Machine-learning estimates, not calculations

Crystal; Case; Method; Migration barrier [eV]
SiC; Mo_i [+4], 3C; ML-predicted r2SCAN; 2.99